These calculated values have been blurred a little, so none is exact

α-quartz SiO2, O interstitial with O at an interstitial site as its nearest neighbour by approximate HSE06 => position of the +1/0 level above the VBM 0.53 eV
monoclinic HfO2 (P21/c), W atom occupying a Hf site beside substitutional La on the Hf sublattice by approximate HSE06 => position of the +1/0 level above the VBM 3.48 eV
alpha-GaN, C on the Ga sublattice adjacent to substitutional Cd on the Ga site by approximate HSE06 => ε(+1/0) − E_V 0.96 eV
hexagonal La2O3, complex of one Si atom in place of a host La atom and substitutional Si on the La site at nearest-neighbour separation by approximate HSE06 (remark: the host may rearrange around Si_La–Si_La(-2)) => transition level above valence band (0/-2) 4.28 eV
sapphire (Al2O3), Al vacancy by approximate HSE06 (remark: v_Al can rearrange into a lower defect) => ε(0/-1) referenced to the valence band edge 0.97 eV
monoclinic ZrO2 (P21/c), Si in place of one Zr atom beside substitutional Nb on the Zr sublattice by approximate HSE06 => +2/+1 charge-state transition energy above the VBM 0.54 eV
B4 ZnO, first-neighbour pair formed by substitutional N on the O site and the S-on-O substitution by approximate HSE06 (remark: N_O–S_O can rearrange into a lower defect) => (+3/+2) level measured from the valence band maximum 0.34 eV
silicon, one H atom in an interstitial position adjacent to the Ag_Si substitutional defect by approximate HSE06 => (0/-1) level measured from the valence band maximum 0.55 eV
hafnon, HfSiO4, F on O's site next to Ti on Hf's site by approximate HSE06 => -1/-3 thermodynamic level (from VBM) 6.62 eV
fluorite CaF2, calcium vacancy paired with a vacant calcium site by approximate HSE06 (remark: the host may rearrange around v_Ca–v_Ca(-2); v_Ca–v_Ca(-3) may not be converged) => -2/-3 charge-state transition energy above the VBM 3.34 eV
cubic Y2O3 (Ia-3), single O vacancy and one N atom in place of a host O atom on neighbouring sites by approximate HSE06 => transition level for +4/+2 relative to the VBM 1.55 eV
beta-Si3N4, P_Si substitutional defect immediately neighbouring Si on the N sublattice by approximate HSE06 (remark: P_Si–Si_N(0) can rearrange into a lower defect; P_Si–Si_N(-1) can rearrange into a lower defect; P_Si–Si_N can rearrange into a lower defect) => thermodynamic 0/-1 level above the valence band 2.31 eV